Rough figures, taken from calculations and perturbed at random

When the In-Ta pair (InHf–TaHf) in baddeleyite-type HfO₂ is calculated with approximate HSE06 hybrid DFT, the transition level ε(-/2-) measured from the VBM is 5.31 eV. We ran approximate HSE06 hybrid DFT on the C-Si pair (CSi–SiC) in 4H-SiC and found that its binding energy of the complex for neutral pair from neutral constituents (positive = bound) is 2.71 eV. We ran approximate r2SCAN meta-GGA on Ge diffusing interstitially in Al₂O₃ (C2/m, #12) (θ-phase, q=+4) (remark: In r2SCAN a form with the displaced host atom further from the guest, or the host further rearranged, lies up to 0.2 eV below the lowest compact form) and found that its ΔE_m ([0 1 0] direction) is 1.78 eV. We ran approximate HSE06 hybrid DFT on the Cd-P pair (CdGa–PN) in wurtzite GaN (P6₃mc, #186) (remark: Cd_Ga–P_N(+5) can rearrange into a lower defect; Cd_Ga–P_N(+5) may not be converged; Cd_Ga–P_N can rearrange into a lower defect) and found that its binding energy of the complex for Cd_Ga⁺ + P_N⁺ + 3 h⁺ -> (Cd_Ga–P_N)⁵⁺ (positive = bound) is 2.89 eV. When Cr diffusing interstitially in InGaZnO₄ (P2/m, #10) (ordered crystalline, q=+3, unpaired electrons: 3) is calculated with approximate HSE06 hybrid DFT (remark: r2SCAN's barrier changed by +0.41 eV from the smaller supercell to the larger, so it may not be converged in the cell's size), the ΔE_m ([0 1 0] direction) is 1.35 eV. When Au diffusing interstitially in Cu₂O (Pn3̄m, #224) (cuprite, q=-1) is calculated with approximate r2SCAN meta-GGA (remark: The lowest form's or the saddle's largest moves, in the smaller cell and then in HSE06, add up to over 0.8 Å, so HSE06's value is less sure), the ΔE_m for 3D migration is 0.45 eV. When the Nb-Y pair (NbZr–YZr) in monoclinic ZrO₂ is calculated with approximate HSE06 hybrid DFT, the transition level ε(-/2-) measured from the VBM is 4.89 eV. We ran approximate HSE06 hybrid DFT on Hf on Y's site next to Hf on Y's site in cubic Y2O3 (Ia-3) and found that its binding energy of the complex for Hf_Y⁰ + Hf_Y⁰ -> (Hf_Y–Hf_Y)⁰ (positive = bound) is 0.2 eV.